Within ML-r²SCAN, La4Ga4I6O27 in No. 12 is found to have a conduction-band effective mass of 2.21 m0.
LiSb3Se5 in P21/c was studied in ML-r2SCAN+rVV10, where its conduction-band effective mass equals 0.43 m0.
C3H7KN8O4 in No. 2 was studied in ML-r2SCAN+rVV10, where its conduction-band effective mass equals 15.4 m0.
Within ML-r2SCAN+rVV10, Mg2HgO3 in No. 8 is found to have a conduction-band effective mass of 0.41 m0.
Within ML-r²SCAN, SnScPuO6 in No. 58 is found to have a conduction-band effective mass of 7.7 m0.
TiZn3SiNi3O10 in No. 2 was studied in ML-r2SCAN+U, where its conduction-band effective mass equals 2.75 m0.
antimony(III) azide in No. 148 was studied in ML-r2SCAN+rVV10, where its conduction-band effective mass equals 1.67 m0.
FrCs7Mn8O20 in Ima2 was studied in ML-r2SCAN+U, where its conduction-band effective mass equals 24.3 m0.
Within ML-r2SCAN+rVV10, KNaZrTe3 in No. 15 is found to have a conduction-band effective mass of 1.06 m0.
Within ML-r2SCAN+rVV10, Li3DyP2 in P-3m1 is found to have a conduction-band effective mass of 0.32 m0.
CsMgPdF6 in No. 74 was studied in ML-r²SCAN, where its conduction-band effective mass equals 4.1 m0.
BaMgSe2 in P4/mmm was studied in ML-r²SCAN, where its conduction-band effective mass equals 0.30 m0.
Ca3Al2InP5 in No. 26 was studied in ML-r2SCAN+rVV10, where its conduction-band effective mass equals 0.43 m0.
Within ML-r2SCAN+rVV10, CaAl3GaSe4S3 in No. 125 is found to have a conduction-band effective mass of 0.45 m0.
KHgBr3 in P21/m was studied in ML-r2SCAN+rVV10, where its conduction-band effective mass equals 0.51 m0.
Na4Y3MoO8 in No. 166 was studied in ML-r²SCAN, where its conduction-band effective mass equals 1.17 m0.